Estimates, from a fitted model

ML-estimated band gap [eV]
Cr₃Ca₂O₉ = 1.17
KSnPSe₄ = 1.95
Cd₀.₀₉Hg₀.₉₁Te = 0.16
Zr0.95Sn0.05S2 = 1.76
Al₂AgAsTe₂ = 1.82
KPrGeSe₃.₆₈O₀.₃₂ = 2.32
Li₀.₈Zn₀.₅Si₁.₅Ga₀.₂N₃ = 4.98
LiSi₂TlO₆ = 3.89
Li₂CdO₂ = 3.78
Hf₀.₃₅Ti₀.₆₅Se₂ = 0.20
In1.97Cu0.03Se2.99 = 1.57
Eu₅(Ga₂Se₅)₂ = 1.83
YbCu(AsSe₃)₂ = 0.86
BaBi₀.₆As₁.₄O₆ = 3.18
Cs4BiAs3S7 = 1.72
CdC₂(SP)₂ = 2.71